Properties predicted by machine learning for materials that may not exist (not first-principles results)

When monoclinic InPS₃ (C2/m, No. 12) is calculated with ML-r2SCAN+rVV10 (remark: without LO-TO splitting), the maximum zone-center phonon frequency (no LO-TO splitting) is 568 cm^-1.

We ran ML-r2SCAN+rVV10 on rhombohedral RhTe₆Br₃ (R3̄c, No. 167) (remark: without LO-TO splitting) and found that its maximum zone-center phonon frequency (no LO-TO splitting) is 204 cm^-1.

When triclinic FrRb₂Ti₃I₉ (P1̄, No. 2) is calculated with ML-r2SCAN+U+rVV10 (remark: without LO-TO splitting), the maximum zone-center phonon frequency (no LO-TO splitting) is 218 cm^-1.

We ran ML-DFT (r2SCAN) on orthorhombic Sr₃PdSb₂ (Pnma, No. 62) (remark: without LO-TO splitting) and found that its maximum zone-center phonon frequency (no LO-TO splitting) is 171 cm^-1.

When trigonal disilicon trioxide (Si₂O₃) (P3₁12, No. 151) is calculated with ML-DFT (r2SCAN) (remark: without LO-TO splitting), the maximum zone-center phonon frequency (no LO-TO splitting) is 1081 cm^-1.

When rhombohedral LaCo(SO₄)₃ (R3c, No. 161) is calculated with ML-r2SCAN+U (remark: without LO-TO splitting), the maximum zone-center phonon frequency (no LO-TO splitting) is 1289 cm^-1.

We ran ML-r2SCAN+rVV10 on orthorhombic Ra₂SrCaSb₂O (Immm, No. 71) (remark: without LO-TO splitting) and found that its maximum zone-center phonon frequency (no LO-TO splitting) is 303 cm^-1.

We ran ML-DFT (r2SCAN) on Ag7Nb8O24 (Pm) (remark: without LO-TO splitting) and found that its maximum zone-center phonon frequency (no LO-TO splitting) is 875 cm^-1.